La6MnNiSn6Ge4 (R3m) | ML-DFT-r2SCAN | d(log moment)/d(log volume): 0.43
Zn3CuNi3Rh (Cmmm) | ML-DFT-r2SCAN | d(log moment)/d(log volume): 4.46
Te3Ni7 (C2/m, No. 12) | ML-DFT-r2SCAN | d(log moment)/d(log volume): 5.18
MnIr5 (P-62m) | ML-DFT-r2SCAN | d(log moment)/d(log volume): 1.22
sodium cobalt silicide (NaCo9Si4) (I4/mcm, No. 140) | ML-DFT-r2SCAN | d(log moment)/d(log volume): 1.11
Os3MoNi2 (P4/mmm) | ML-DFT-r2SCAN | d(log moment)/d(log volume): 7.50
ZnNi4Pt (F-43m) | ML-DFT-r2SCAN | d(log moment)/d(log volume): 1.37
CoMnTa7LaGe2B2 (I4/mmm, No. 139) | ML-DFT-r2SCAN | d(log moment)/d(log volume): 1.77
chromium hafnium sulfide (CrHf2S6) (P2/c, No. 13) | ML-r²SCAN+rVV10 | d(log moment)/d(log volume): 0.31
VCsOCl3 (Pbam, No. 55) | ML-r²SCAN+U | d(log moment)/d(log volume): 0.07
Zr4Co2In4Ga (P2/m) | ML-DFT-r2SCAN | d(log moment)/d(log volume): 2.17
Si3Ni5 (Cmmm, No. 65) | ML-DFT-r2SCAN | d(log moment)/d(log volume): 3.10
VSrSO4 (C2/c, No. 15) | ML-r²SCAN+U | d(log moment)/d(log volume): 0.10
MnRhCrO (P4/nmm) | ML-r²SCAN+rVV10 | d(log moment)/d(log volume): 0.50
Mn2Ga2Sn (C2/m) | ML-DFT-r2SCAN | d(log moment)/d(log volume): 0.95
V2NbKP4O18 (C2/c, No. 15) | ML-r²SCAN+U | d(log moment)/d(log volume): 0.27
Ba12NiSn2Sb2Ir (Pmm2, No. 25) | ML-r²SCAN+rVV10 | d(log moment)/d(log volume): 1.04
MnZrCeAsO4 (C2, No. 5) | ML-r²SCAN+U | d(log moment)/d(log volume): 0.24
BaMo(NO4)2 (P-3) | ML-r²SCAN+U | d(log moment)/d(log volume): 0.04
BaRhIrAs2 (I-4m2) | ML-DFT-r2SCAN | d(log moment)/d(log volume): 2.77
cobalt ruthenium zinc carbide (Co2RuZnC) (P4/mmm, No. 123) | ML-DFT-r2SCAN | d(log moment)/d(log volume): 2.01
radium cobalt vanadium oxide (RaCo2V2O8) (I4_1/acd, No. 142) | ML-r²SCAN+U | d(log moment)/d(log volume): 0.05
CdMnS2 (I4/mmm) | ML-DFT-r2SCAN | d(log moment)/d(log volume): 0.16
bismuth molybdenum cobalt oxide (Bi2MoCoO6) (P1, No. 1) | ML-r²SCAN+U | d(log moment)/d(log volume): 0.08